| Compound | Theory | Remark | Electron barrier from the first layer into the second [eV] |
|---|---|---|---|
| Al0.9375In0.0625P/GaSb0.125P0.875 heterojunction on GaAs0.75P0.25(001) | ML-HSE06 + SOC | this method failed a lab check | 0.44 |
| GaSb/Hg0.3125Cd0.6875S0.625Se0.375 on AlAs0.1875P0.8125(001) | ML-HSE06 + SOC | this method failed a lab check | -0.77 |
| Hg0.0625Zn0.9375Se0.75Te0.25/In0.25Al0.6875Ga0.0625As heterojunction on GaAs(001) | ML-HSE06 + SOC | this method failed a lab check | 0.25 |
| Hg0.5Zn0.125Mg0.375S0.375Se0.5Te0.125/ZnSe0.75Te0.25 on InP(001) | ML-HSE06 + SOC | this method failed a lab check | 0.91 |
| Si/Al0.3125Ga0.6875As0.8125P0.1875 heterojunction on Ge(110) | ML-HSE06 + SOC | this method failed a lab check | 0.66 |
| Hg0.0625Mg0.9375S/Ge on GaAs(001) | ML-HSE06 + SOC | this method failed a lab check | -0.19 |
| InAs/Al0.25Ga0.75As0.125Sb0.875 heterojunction on InP(001) | ML-HSE06 + SOC | this method failed a lab check | 1.11 |
| MgS/Al0.5625Ga0.4375As0.875P0.125 heterojunction on ZnS0.9375Te0.0625(110) | ML-HSE06 + SOC | this method failed a lab check | -0.23 |
| Zn0.375Cd0.625S0.0625Se0.9375/MgSe on InP(001) | ML-HSE06 + SOC | this method failed a lab check | 1.05 |
| Al0.5Ga0.5As0.625Sb0.375/In0.1875Al0.8125As0.5625P0.4375 heterojunction on GaAs(001) | ML-HSE06 + SOC | this method failed a lab check | -0.26 |
| AlP0.8125As0.1875/Al0.0625Ga0.9375As0.75Sb0.25 heterojunction on GaAs(001) | ML-HSE06 + SOC | this method failed a lab check | 0.37 |
| InP/Al0.75Ga0.25As0.5625Sb0.4375 on In0.81Al0.19As(001) | ML-HSE06 + SOC | this method failed a lab check | 0.64 |
| In0.75Ga0.25As0.8125Sb0.1875/In0.625Al0.25Ga0.125As0.8125P0.1875 heterojunction on In0.25Al0.75As(001) | ML-HSE06 + SOC | this method failed a lab check | 0.35 |
| Mg0.5Cd0.5Se/GaSb0.125As0.875 heterojunction on GaAs(001) | ML-HSE06 + SOC | this method failed a lab check | 0.07 |
| Ga0.5625Al0.4375As/AlSb0.1875As0.8125 heterojunction on GaAs(001) | ML-HSE06 + SOC | this method failed a lab check | -0.34 |
| Al0.75In0.25N/Zn0.9375Mg0.0625O heterojunction on Al0.9375Ga0.0625N(0001) | ML-HSE06 + SOC | this method failed a lab check | -0.32 |
| Ga0.25In0.75P/Zn0.6875Hg0.3125S heterojunction on GaAs(001) | ML-HSE06 + SOC | this method failed a lab check | -0.31 |
| GaAs/In0.25Ga0.75As0.9375Sb0.0625 heterojunction on GaAs(110) | ML-HSE06 + SOC | this method failed a lab check | -0.19 |
| InP0.8125As0.1875/In0.125Al0.875As0.3125Sb0.6875 heterojunction on InP(001) | ML-HSE06 + SOC | this method failed a lab check | 0.70 |
| Ge/ZnS0.125Se0.875 on In0.3125Ga0.6875As(001) | ML-HSE06 + SOC | this method failed a lab check | 0.26 |
| Ga0.5In0.5Sb/Cd0.8125Hg0.1875Se heterojunction on InAs(001) | ML-HSE06 + SOC | this method failed a lab check | -0.70 |
| AlP0.4375As0.5625/Ga0.25Al0.75As heterojunction on InP(110) | ML-HSE06 + SOC | this method failed a lab check | 0.26 |
| InP0.25As0.75/In0.125Ga0.875As0.4375Sb0.5625 heterojunction on GaAs(110) | ML-HSE06 + SOC | this method failed a lab check | 0.46 |
| GaAs0.0625Sb0.9375/In0.3125Al0.6875As0.9375P0.0625 on InAs0.625P0.375(001) | ML-HSE06 + SOC | this method failed a lab check | -0.02 |